Machine-learning estimates for materials that may not exist (not first-principles results).

formula, method, remark, ideal work of separation (W_sep) [J/m^2]
Pm-3m HfIr3(100) on P21/m HfSe3(001), ML-r²SCAN+rVV10, this method failed a lab check, 2.23
Cmcm Fe₃Al₂Si₄(001)/P3₁21 Te(101̄0) interface, ML-r²SCAN+rVV10, this method failed a lab check, 2.14
R3̄m PdCoO₂(0001)/Pnma BiF₃(100) interface, ML-r²SCAN+rVV10, this method failed a lab check, 1.72
"Fm-3m PbTe(111) on F-43m CdSe(110), fit 3", ML-r²SCAN+rVV10, this method failed a lab check, 0.40
"P2/c ZnWO₄(010)/Fd3̄m Si(100) interface, coincidence cell 2", ML-r²SCAN+rVV10, this method failed a lab check, 1.09
P6₃/mmc Mg(101̄0)/Pm3̄m TbHg(110) interface, ML-r²SCAN+rVV10, this method failed a lab check, 1.65
Cmcm ScSi(010)/C222₁ Y₃TaO₇(110) interface, ML-r²SCAN+rVV10, this method failed a lab check, 1.53
P6₃/mmc TlInS₂(101̄4)/P6₃/mmc MoTe₂(0001) interface, ML-r²SCAN+rVV10, this method failed a lab check, 0.31
R3̄m KLuS₂(101̄4)/P6₃/mmc WS₂(0001) interface, ML-r²SCAN+rVV10, this method failed a lab check, 0.33
P4/nmm PaAs₂(001)/P6₃/mmc Ti₂GaN(101̄1) interface, ML-r²SCAN+rVV10, this method failed a lab check, 2.28
"P6₃/mmc CuAlO₂(101̄0)/Fd3̄m Si(110) interface, coincidence cell 2", ML-r²SCAN+rVV10, this method failed a lab check, 1.19
Fd3̄m Ge(100)/Pmn2₁ Cu₂CdSiSe₄(110) interface, ML-r²SCAN+rVV10, this method failed a lab check, 0.79
"Fm3̄m CaF₂(111)/R3̄m RbHoO₂(101̄1) interface, coincidence cell 3", ML-r²SCAN+rVV10, this method failed a lab check, 0.48
"I41/amd Mo2N(001) on I4/mmm Bi2O2Se(112), fit 4", ML-r²SCAN+rVV10, this method failed a lab check, 1.82
P3̄m1 La₂O₂S(0001)/Fm3̄m LaSe(100) interface, ML-r²SCAN+rVV10, this method failed a lab check, 0.98
P212121 GeF2(101) on C2/m MnPS3(001), ML-r²SCAN+rVV10, this method failed a lab check, 0.19
F-43m CdS(110) on F-43m BAs(110), ML-r²SCAN+rVV10, this method failed a lab check, 0.90
Im-3m Li(110) on P63/mmc Co(0001), ML-r²SCAN+rVV10, this method failed a lab check, 2.24
Fm3̄m ScAs(100)/Fm3̄m CaS(100) interface, ML-r²SCAN+rVV10, this method failed a lab check, 0.72
Fm3̄m LaSe(100)/Pnnm RuSb₂(010) interface, ML-r²SCAN+rVV10, this method failed a lab check, 1.35
R3̄m NaYS₂(101̄4)/P4₂/mnm GeO₂(110) interface, ML-r²SCAN+rVV10, this method failed a lab check, 0.74
"Fm3̄m SrF₂(110)/C2/m AlNbO₄(201̄) interface, coincidence cell 2", ML-r²SCAN+rVV10, this method failed a lab check, 0.79
Pnma YScO₃(001)/R3̄m SrUO₄(112̄0) interface, ML-r²SCAN+rVV10, this method failed a lab check, 1.57
Fm3̄m Ar(100)/P6₃/mmc Li₃P(0001) interface, ML-r²SCAN+rVV10, this method failed a lab check, 0.12